Estimated by a model fitted to DFT

Q: What does estimated r2SCAN+rVV10 give for P42/mnm IrO2(101) on Pm-3m NdHg(111)?
A: The separation work is 4.12 J/m^2.

Q: What does estimated r2SCAN+rVV10 give for a film of fluorite-type dysprosium dihydride (111) on monoclinic PrCuS₂(001) (remark: this method failed a lab check: work of separation)?
A: The separation work is 1.3 J/m^2.

Task: estimate the estimated r2SCAN+rVV10 result for a film of face-centered cubic platinum(111) on tetragonal Ta₅Ge₃(101).
Answer: separation work 5.35 J/m^2

Q: What does estimated r2SCAN+rVV10 give for a film of tetragonal copper aluminum diselenide (101) on tetragonal Sr₂ZnN₂(001)?
A: The separation work is 0.63 J/m^2.

Task: estimate the estimated r2SCAN+rVV10 result for a film of cubic ScPt₃(111) on tetragonal pentaniobium trisilicide (101).
Answer: separation work 4.11 J/m^2

Q: What does estimated r2SCAN+rVV10 give for a film of cubic rhodium silicide (110) on monoclinic Nb₂Se(100)?
A: The separation work is 2.04 J/m^2.

Task: estimate the estimated r2SCAN+rVV10 result for a film of tetragonal yttrium disilicide (001) on L12 ThRh₃(110).
Answer: separation work 4.8 J/m^2

Q: What does estimated r2SCAN+rVV10 give for a film of Cu3Au-type NbIr₃(110) on α-Al(100)?
A: The separation work is 5.5 J/m^2.

Q: What does estimated r2SCAN+rVV10 give for a film of cubic sodium selenide (110) on trigonal CaIr₂P₂(101̄0)?
A: The separation work is 1 J/m^2.

Q: What does estimated r2SCAN+rVV10 give for R-3m CuCrO2(1-102) on F-43m YPtSb(100)?
A: The separation work is 1.14 J/m^2.

Q: What does estimated r2SCAN+rVV10 give for Cmcm Pd3S(111) on Cmcm NiB(010)?
A: The separation work is 3.33 J/m^2.

Task: estimate the estimated r2SCAN+rVV10 result for Pm-3m K3OI(100) on Pm-3m RbAu(110).
Answer: separation work 0.44 J/m^2

Q: What does estimated r2SCAN+rVV10 give for a film of rhombohedral arsenic(0001) on monoclinic tantalum diantimonide (101̄)?
A: The separation work is 0.44 J/m^2.

Q: What does estimated r2SCAN+rVV10 give for Hf-terminated strontium hafnate (101) (orthorhombic perovskite type) covered by iridium(001) (remark: this method failed a lab check: a work of adhesion's change between two substrates)?
A: The ideal work of separation (W_sep) is 1.93 J/m^2.

Q: What does estimated r2SCAN+rVV10 give for a film of tetragonal SmSF(001) on cubic iridium triphosphide (100)?
A: The separation work is 0.85 J/m^2.

Q: What does estimated r2SCAN+rVV10 give for a film of monoclinic zirconium tritelluride (001) on face-centered cubic gold(100)?
A: The separation work is 1.11 J/m^2.

Task: estimate the estimated r2SCAN+rVV10 result for a film of tetragonal ditantalum boride (211) on hexagonal close-packed osmium(0001).
Answer: separation work 5.93 J/m^2

Task: estimate the estimated r2SCAN+rVV10 result for a film of tetragonal tantalum phosphide (101) on cubic barium fluoride (110) (remark: this method failed a lab check: work of separation).
Answer: separation work 0.62 J/m^2

Q: What does estimated r2SCAN+rVV10 give for a film of B35 CoSn(0001) on tetragonal Nb₅Te₄(110)?
A: The separation work is 1.67 J/m^2.

Q: What does estimated r2SCAN+rVV10 give for Fm-3m YH2(110) on P4/mmm TiAl(101)?
A: The separation work is 2.09 J/m^2.

Q: What does estimated r2SCAN+rVV10 give for a film of trigonal silver subfluoride (101̄0) on cubic gallium arsenide (110) (remark: this method failed a lab check: work of separation)?
A: The separation work is 1.48 J/m^2.

Task: estimate the estimated r2SCAN+rVV10 result for I41/amd YSi2(101) on R-3m Y2C(0001).
Answer: separation work 2.63 J/m^2

Q: What does estimated r2SCAN+rVV10 give for a film of cubic lithium bromide (100) on cubic sodium bromide (100)?
A: The separation work is 0.18 J/m^2.

Q: What does estimated r2SCAN+rVV10 give for a film of hexagonal manganese antimonide (101̄1) on orthorhombic Nb₂B₃(010)?
A: The separation work is 3.1 J/m^2.

Task: estimate the estimated r2SCAN+rVV10 result for divanadium carbide (110) (ζ-Fe2N type) covered by hafnium(0001) (remark: this method has passed no lab check, and failed one on pairs that react).
Answer: ideal work of separation (W_sep) 4.24 J/m^2

Q: What does estimated r2SCAN+rVV10 give for a film of cubic PtSn₂(111) on cubic vanadium dihydride (111)?
A: The separation work is 1.07 J/m^2.

Q: What does estimated r2SCAN+rVV10 give for a film of cubic Laves phase YPt₂(100) on tetragonal Ir₃Si(110)?
A: The separation work is 4.56 J/m^2.

Task: estimate the estimated r2SCAN+rVV10 result for Fm-3m TbN(100) on I4/mmm Ba3In2O6(001).
Answer: separation work 0.86 J/m^2

Q: What does estimated r2SCAN+rVV10 give for a film of orthorhombic perovskite SrNbO₃(100) on hexagonal tantalum diboride (0001)?
A: The separation work is 2.86 J/m^2.

Q: What does estimated r2SCAN+rVV10 give for a film of face-centered cubic platinum(110) on orthorhombic scandium(III) selenide (001) (remark: this method failed a lab check: work of separation)?
A: The separation work is 1.9 J/m^2.

Task: estimate the estimated r2SCAN+rVV10 result for I4/mmm Sr2ZnN2(001) on P42/ncm AuI(001).
Answer: separation work 0.4 J/m^2

Q: What does estimated r2SCAN+rVV10 give for a film of orthorhombic zirconium digermanide (010) on cubic MgPd(111)?
A: The separation work is 2.79 J/m^2.